Machine-learning estimates, not calculations

ZrGe (001) [Pnma] on Ru7B3 (10-10) [P63mc] by ML-estimated r2SCAN+rVV10 → W_sep 3.52 J/m^2
LaRh (010) [Cmcm] on InGaZnO4 (11-20) [R3m] by ML-estimated r2SCAN+rVV10 (remark: this method failed a lab check: work of separation) → W_sep 2.66 J/m^2
GeO2 (10-10) [P3121] on BaSiN2 (010) [Cmce] by ML-estimated r2SCAN+rVV10 → W_sep 1.4 J/m^2
Sc5Si3 (0001) [P63/mcm] on SrZn2P2 (0001) [P-3m1] by ML-estimated r2SCAN+rVV10 (remark: this method failed a lab check: work of separation) → W_sep 1.98 J/m^2
TaNi2 (001) [I4/mmm] on LaOS (201) [Cmce] by ML-estimated r2SCAN+rVV10 (remark: this method failed a lab check: work of separation) → W_sep 1.86 J/m^2
P-3m1 Ta2C(0001) on Fm-3m Pb(100) by ML-estimated r2SCAN+rVV10 → W_sep 2.55 J/m^2
Im-3m Ta(100) on C2/m Nb2Se(100) by ML-estimated r2SCAN+rVV10 → W_sep 3.12 J/m^2
Bi2TeO6 (010) [Cmce] on InPO4 (011) [Cmcm] by ML-estimated r2SCAN+rVV10 → W_sep 1.22 J/m^2
Cs2S (100) [Pnma] on BaTiF6 (10-10) [R-3m] by ML-estimated r2SCAN+rVV10 → W_sep 0.38 J/m^2
Rh2P (111) [Fm-3m] on Ti2GaN (0001) [P63/mmc] by ML-estimated r2SCAN+rVV10 → W_sep 4.58 J/m^2
P6/mmm NbAu2(10-11) on Pm-3m YMg(100) by ML-estimated r2SCAN+rVV10 → W_sep 3.19 J/m^2
Li(110) on MgO(110) (rock salt structure) by ML-estimated r2SCAN+rVV10 (remark: this method failed a lab check: a work of adhesion's change between two substrates) → W_sep 1.91 J/m^2
HfC (100) [Fm-3m] on ZrRu (111) [Pm-3m] by ML-estimated r2SCAN+rVV10 → W_sep 3.2 J/m^2
Sb2Te2Se (0001) [R-3m] on KNdS2 (0001) [R-3m] by ML-estimated r2SCAN+rVV10 → W_sep 0.28 J/m^2
ErMg (110) [Pm-3m] on Ta3N5 (001) [Cmcm] by ML-estimated r2SCAN+rVV10 (remark: this method failed a lab check: work of separation) → W_sep 3.28 J/m^2
Pm-3m RuAl(100) on Cmc21 BaMgF4(010) by ML-estimated r2SCAN+rVV10 (remark: this method failed a lab check: work of separation) → W_sep 0.67 J/m^2
Na (100) [Im-3m] on TiH2 (112) [I4/mmm] by ML-estimated r2SCAN+rVV10 → W_sep 0.71 J/m^2
NbIr (110) [P4/mmm] on La2O3 (0001) [P-3m1] by ML-estimated r2SCAN+rVV10 (remark: this method failed a lab check: work of separation) → W_sep 1.95 J/m^2
NbIr (101) [P4/mmm] on Mo5Si3 (110) [I4/mcm] by ML-estimated r2SCAN+rVV10 → W_sep 4.54 J/m^2
Sr2Ru3O10 (10-1) [C2/m] on NaCl (110) [Fm-3m] by ML-estimated r2SCAN+rVV10 (remark: this method failed a lab check: work of separation) → W_sep 0.7 J/m^2
CuMnAs (001) [P4/nmm] on ZrPtGe (001) [Pnma] by ML-estimated r2SCAN+rVV10 → W_sep 3.25 J/m^2
SrZn2P2 (10-11) [P-3m1] on Se (10-10) [P3121] by ML-estimated r2SCAN+rVV10 → W_sep 0.45 J/m^2
Fm-3m Ag(111) on Pnma PtSi(101) by ML-estimated r2SCAN+rVV10 → W_sep 2.2 J/m^2
Cr3C2 (001) [Pnma] on Pd (111) [Fm-3m] by ML-estimated r2SCAN+rVV10 → W_sep 4.48 J/m^2